Surrogate-model predictions

With surrogate r2SCAN+rVV10, we obtain for Cr<sub>3</sub>C<sub>2</sub> (001)/Ba<sub>2</sub>NF (10-14) (remark: this method failed a lab check: work of separation) a work of separation of 1.9 J/m².

Calculations on I-4 Ti3Ge(110) on Fd-3m YRh2(100) with surrogate r2SCAN+rVV10 yield a work of separation of 3.7 J/m².

Calculations on Ba<sub>2</sub>ZrS<sub>4</sub> (001)/AgBr (100) with surrogate r2SCAN+rVV10 yield a work of separation of 0.7 J/m².

Calculations on hexagonal C (0001)/TiW (110) [bcc (110)] with surrogate r2SCAN+rVV10 yield a work of separation of 1.4 J/m².

With surrogate r2SCAN+rVV10, we obtain for TaN (10-10) [P-6m2]/Lu (10-10) a work of separation of 3.4 J/m².

With surrogate r2SCAN+rVV10, we obtain for AuSn (0001)/AlB<sub>2</sub> (10-11) a work of separation of 2 J/m².

With surrogate r2SCAN+rVV10, we obtain for Re (0001)/VIr<sub>3</sub> (111) a work of separation of 6.4 J/m².

With surrogate r2SCAN+rVV10, we obtain for P63mc GaN(0001)B on Fm-3m ZrO2(111) a work of separation of 2 J/m².

With surrogate r2SCAN+rVV10, we obtain for Rh<sub>2</sub>P (100)/Bi<sub>2</sub>S<sub>3</sub> (100) (remark: this method failed a lab check: work of separation) a work of separation of 2 J/m².

With surrogate r2SCAN+rVV10, we obtain for YScO<sub>3</sub> (001)/SrCN<sub>2</sub> (01-12) a work of separation of 1.4 J/m².

Calculations on PdCoO<sub>2</sub> (0001)/Ta (110) with surrogate r2SCAN+rVV10 yield a work of separation of 6.2 J/m².

With surrogate r2SCAN+rVV10, we obtain for I4/mmm NbPd3(112) on R-3c AlF3(0001) (remark: this method failed a lab check: work of separation) a work of separation of 1.1 J/m².

Calculations on Hf (10-11)/KCl (100) with surrogate r2SCAN+rVV10 (remark: this method failed a lab check: work of separation) yield a work of separation of 0.6 J/m².

With surrogate r2SCAN+rVV10, we obtain for Pt (111)/Li (100) a work of separation of 3.5 J/m².

With surrogate r2SCAN+rVV10, we obtain for LiAlSi (110)/SrSnO<sub>3</sub> (001) a work of separation of 2.1 J/m².

With surrogate r2SCAN+rVV10, we obtain for Hf<sub>2</sub>Si (001)/Zr (10-10) a work of separation of 3.6 J/m².